Estimates, from a fitted model

Table. ML-estimated energy gap [electron-volts].
SrAlSnH 0.54
La3CuSiTe7 1.3
CaSe0.3S0.7 4.2
Ca3AlP3 1.8
Sr2PbS4 1.8
Eu2NiGe2Se6O 1.6
Cs0.3Rb0.7CuPdF5 2.5
CdTe0.8Se0.2O3 3.7
P0.9As0.1 0.39
SnAs2O6 4.1
NbBr0.1N0.9O0.89 1.9
YFe0.81Cr0.19O3 2.0
Cs0.9Rb0.1ZnBr2Cl 5.3
Zn2NiWO6 [C2/c] 3.0
BaNbPO2 1.0
Cd3AgPO6 3.0
La3Ga0.2Al0.8CuSe7 2.0
Ca2CrO5 2.1
Ti0.3Zr0.7O2 3.8
Ca3MgBe2N4 3.0
Cs0.02Ni0.98O 3.8
O8Se3Zn2 [C2/c] 4.4
CeHS0.97Br0.03O5 4.0
In1.4Fe0.6O3 [Ia-3] 2.4